Output of a DFT surrogate for possibly hypothetical materials (not first-principles results).

We ran ML-r2SCAN with HSE06 band edges on the point defect $\mathrm{N_{P}}$ in ordered ZnSiAs$_{0.5}$P$_{1.5}$ (space group C2, No. 5) (remark: further charges may be stable) and found that its (0/-1) defect level above the top of the valence band is 1.81 eV. When amorphous Si48Al19Mg18Ti15 oxide is calculated with ML-HSE06 (remark: a learned potential made the glass), the estimated bandgap energy with band tails included is 4.53 eV.